However they are worded, all statements below give machine-learned estimates of the named method's results, not calculations or measurements. Some random noise has been added.

We report the surrogate r2SCAN segregation energy (minimum dopant energy over interface sites minus its energy within the semiconductor) for interstitial Pd at the buried interface of a-Al0.6Nd0.4O1.5-covered Si(001) (remark: an idealized interface; a learned potential made the glass) as -0.49 eV.
If you need the best-site segregation energy (interface minus semiconductor interior) for an interface between V2B3 and Si(001) containing Ge on the Si sublattice (remark: an idealized interface), surrogate r2SCAN gives 0.05 eV.
We report the surrogate r2SCAN segregation energy per dopant atom for the Pt_i defect at the boundary between Ge(111) and a film of Er5Si3 (remark: an idealized interface) as -2.8 eV.
In this work, the best-site segregation energy for a substitutional Sn atom sitting between the Mo (bcc) film and the Si(110) surface (remark: an idealized interface) at the surrogate r2SCAN level is -0.3 eV.
The surrogate r2SCAN functional places the minimum segregation energy (interface minus semiconductor interior, at the most favourable site) for the Lu/Si(001) heterointerface hosting the As-on-Si substitution (remark: an idealized interface) at -1.2 eV.
With exchange and correlation described by surrogate r2SCAN, the dopant segregation energy (best interface site relative to the semiconductor interior, negative if the interface is preferred) for the W (bcc)/Si(111) heterointerface hosting one vanadium atom in an interstitial position (remark: an idealized interface) is about -2.25 eV.
According to surrogate r2SCAN, the bulk-to-interface transfer energy (dopant energy at the best interface site minus that in the semiconductor) for Na at an interstitial site at the interface of Si(001) with an overlayer of TaB2 (remark: an idealized interface) equals about -1.9 eV.
The interface segregation energy for Bi substituting for Si sitting between the Ta film and the Si(110) surface (remark: an idealized interface), according to surrogate r2SCAN, is about -1.0 eV.
The surrogate r2SCAN value of the best-site segregation energy for interstitial Sc at the interface of a-La2O3 on Si(001) (remark: an idealized interface; a learned potential made the glass) is -1.3 eV.
[surrogate r2SCAN] The best-site segregation energy (interface minus semiconductor interior) for a substitutional P atom placed at the LaSi2 (ThSi2 type)-on-SiGe(001) interface (remark: an idealized interface) is about -1.9 eV.
We report the surrogate r2SCAN segregation energy (best interface site versus semiconductor bulk, negative values favour pile-up) for the V3Ge/Si(111) heterointerface hosting H at an interstitial site (remark: an idealized interface) as about -1.33 eV.
Density functional theory with surrogate r2SCAN puts the interfacial segregation energy (energy at the preferred interface site, taking the semiconductor interior as zero) for the Ti_i defect at the interface of W on Si(110) (remark: an idealized interface) at -1.7 eV.
